Machine-learning estimates, not calculations

1. I41md TaP(001) on Im-3m Cs(110): ML-predicted r2SCAN+rVV10 work of interfacial separation 0.86 J/m2
2. hexagonal SrP(10-10)/cubic BaZrO3(110) interface: ML-predicted r2SCAN+rVV10 work of interfacial separation 1.14 J/m2
3. hexagonal SrAgP(0001)/rhombohedral KLaS2(0001) interface: ML-predicted r2SCAN+rVV10 work of interfacial separation 1.58 J/m2
4. hexagonal Mg(0001)/3C-Ag(100) interface: ML-predicted r2SCAN+rVV10 work of interfacial separation 1.94 J/m2